Task: estimate the ML-r²SCAN+rVV10 result for a stack of two MgPTe₃ monolayers (remark: this method failed a lab check).
Answer: work of adhesion (W_ad) 0.247 J/m^2

Q: What does ML-r2SCAN give for a neutral Se vacancy in NiSiSe2 (P3m1) (Se-rich)?
A: The formation enthalpy is 2.07 eV.

Q: What does ML-r2SCAN give for BiHf₃N₂ (I4/mmm)?
A: The estimated bandgap is 0.00 eV.

Q: What does an ML model of the study of adsorption in HSE06+D4 (starting from r²SCAN's structures) give for the (001) face of Ir₅RuB₄ (C2/m)?
A: The H* adsorption energy ΔE_ads (hybrid DFT, HSE06+D4) is -0.81 eV.

Task: estimate the ML-r²SCAN+rVV10 result for amorphous C73Nb27 oxide (remark: a learned potential made the glass).
Answer: mass density 3.33 g/cm³

Q: What does ML-r2SCAN give for MnNi₆Pd (P-6m2)?
A: The plasma frequency ω_p is 5.23 eV.

Task: estimate the ML-r²SCAN+rVV10 result for an Au(111)/CaWO₄(112) (scheelite structure) stack (remark: this method failed a lab check).
Answer: separation work 0.48 J/m^2

Q: What does ML-r²SCAN+rVV10 with HSE06 band edges give for single-layer Bi₂Te₃ in contact with Ru(10-11) (remark: this method failed a lab check)?
A: The φ_Bn is -0.60 eV.

Task: estimate the ML-vdW-DF3-opt2 result for K2Cr3S6 (C2/m).
Answer: estimated bandgap 0.00 eV

Task: estimate the ML model of a learned potential result for a-Si₀.₅La₀.₅O₁.₇₅.
Answer: mass density 4.55 g/cm³

Q: What does ML-r2SCAN give for VMg₄N₄ (P-1)?
A: The CBM effective mass is 2.19 mₑ.

Q: What does ML-r²SCAN with HSE06's shift give for a-La₃₂Si₃₄Te₃₄ (remark: a learned potential made the glass; this method failed a lab check)?
A: The estimated optical band gap (Tauc) is 1.71 eV.

Task: estimate the ML-r2SCAN result for MgCu₂O₄ (Pbcm).
Answer: formation energy -1.25 eV atom⁻¹

Task: estimate the ML-HSE06 with spin–orbit coupling result for the interface of GaAs₀.₃₇₅Sb₀.₆₂₅ with ZnSe₀.₆₈₇₅Te₀.₃₁₂₅ on InSb(001) (remark: this method failed a lab check).
Answer: E_c(ZnSe₀.₆₈₇₅Te₀.₃₁₂₅) - E_c(GaAs₀.₃₇₅Sb₀.₆₂₅) 0.37 eV

Q: What does ML-HSE06 on a learned potential's paths give for P diffusing interstitially in CuPSe₂ (C2/c) (ion charge: 3, path: the easiest)?
A: The migration barrier E_m is 0.61 eV.

Task: estimate the ML-r²SCAN+rVV10 with HSE06 band edges result for a HfO₂(001) (P4₂/nmc)/RuTe₂(100) (Pa-3) stack.
Answer: E_v(HfO₂) - E_v(RuTe₂) -3.01 eV

Q: What does ML-r2SCAN give for a neutral Tl vacancy in Tl2Sc4O7 (C2/m) (Tl-rich)?
A: The formation enthalpy is 1.67 eV.

Task: estimate the ML-HSE06 result for the (010) face of TiZn₂O₄ (Pbca) (from the bulk band edges).
Answer: valence band maximum below the vacuum level 7.47 eV

Q: What does ML-r²SCAN+rVV10 give for Al₂AuHgMg₃NaO₈ (P2/m)?
A: The formation energy is -2.49 eV atom⁻¹.

Q: What does ML-r2SCAN give for the (20-21) face of VS (P6₃/mmc)?
A: The surface energy is 1.31 J/m^2.

Q: What does ML-DD-RSH-CAM give for Hᵢ in ZrCr₂O₈ (Cm) (remark: further charges may be stable)?
A: The transition level ε(+1/0) measured from the VBM is 2.23 eV.

Q: What does ML-r²SCAN+rVV10 give for a-Al₂₀Sb₅₁Te₂₉ (remark: a learned potential made the glass)?
A: The mass density is 5.48 g/cm³.

Task: estimate the ML-r2SCAN result for Cu₅La (P6/mmm).
Answer: resistivity ρ at 300 K 23.5 micro-ohm cm

Q: What does ML-r²SCAN+rVV10 with HSE06 band edges give for a CdSe(100) (F-43m)/InGaP₂(112) (P-4m2) [zincblende (110)] stack?
A: The E_v(CdSe) - E_v(InGaP₂) is -0.40 eV.

Task: estimate the ML-r²SCAN+U+rVV10 result for Cu₂Co₃GaBr₈Cl₄ (I-43m).
Answer: CBM effective mass 6.2 mₑ

Task: estimate the ML model of a learned potential result for a-Si₀.₈₈Mg₀.₁₂OxNy (N/(N+O) = 0.12).
Answer: mass density 2.40 g/cm³

Task: estimate the ML-HSE06 result for Tc₂YBr₇O₄ (P-3m1).
Answer: estimated bandgap 0.86 eV

Task: estimate the ML-r²SCAN with HSE06 band edges result for Zn(Sr) in SrZn₃Se₄ (P-43m) (at the allowed chemical potentials that minimize its formation energy) (remark: further charges may be stable).
Answer: ΔH_f (E_F = E_VBM + E_g/2) 0.53 eV

Task: estimate the ML-r2SCAN result for BiSnTb₂ (R-3m).
Answer: bulk elastic modulus 59 GPa

Q: What does ML-r²SCAN+rVV10 with HSE06 band edges give for a CuPd(110)/SiO₂(001) (α-cristobalite structure) stack?
A: The φ_Bn is 3.74 eV.

Task: estimate the ML-HSE06 result for La₁₄H₆Cl₂O₂ (P-1).
Answer: estimated bandgap 0.00 eV

Q: What does ML-r²SCAN with HSE06 band edges give for the LaRu₂/Ge(111) contact (remark: this method failed a lab check)?
A: The φ_Bn is 0.53 eV.